* CsTi2Al2NiIrCl18 (space group P312): ML-r2SCAN+U+rVV10 effective mass of holes 16.5 mₑ